According to ML-r2SCAN, Lu2Ni3Pd [R-3m] has a resistivity times mean free path along best axis of 13.2 ×10⁻¹⁶ Ω m². According to ML-r2SCAN, Hf2Ti5CuN3 [P-3m1] has a resistivity times mean free path along best axis of 14.5 ×10⁻¹⁶ Ω m². According to ML-r2SCAN, Y2Pd3ZnGa4 [C222] has a resistivity times mean free path along best axis of 9.2 ×10⁻¹⁶ Ω m². At the ML-r2SCAN level, Ca2Sc3Sn4 [P21/c] shows a resistivity times mean free path along best axis of 71 ×10⁻¹⁶ Ω m². At the ML-r2SCAN+rVV10 level, RhAu3Sb2 [P21/c] shows a resistivity times mean free path along best axis of 16.0 ×10⁻¹⁶ Ω m². According to ML-r2SCAN, ScTaAl [Cmmm] has a resistivity times mean free path along best axis of 11.8 ×10⁻¹⁶ Ω m². According to ML-r2SCAN, NiCu4Al7 [P-3m1] has a resistivity times mean free path along best axis of 11.3 ×10⁻¹⁶ Ω m². At the ML-r2SCAN+rVV10 level, NiCu4P2 [P4/mmm] shows a resistivity times mean free path along best axis of 10.8 ×10⁻¹⁶ Ω m².